the AlP$_{0.25}$As$_{0.75}$/AlAs heterojunction, coherently strained to (110)-oriented GaAs was studied in ML-HSE06+SOC (remark: this method failed a lab check), where its electron barrier from the first layer into the second equals 0.07 eV.

Within ML-DFT-r2SCAN, Sc$_2$ZrPt$_3$ (Cmmm) is found to have an energy of formation of -1.19 eV per atom.

Within ML-r²SCAN+rVV10, amorphous Hf58N24B18 oxide (remark: a learned potential made the glass) is found to have a density of 7.06 g/cm³.

Within ML-DFT-r2SCAN, the (001) surface of Gd2Si2In (Cmmm) is found to have a work function of 3.56 eV.